Estimates, from a fitted model

This thesis concerns Nb$_{2}$STi, which has an ML-estimated Debye characteristic temperature of 383 K.
Lab notebook, p. 12: Pb2NdNbO6 (C2/m), ML-estimated zero-frequency dielectric constant = 101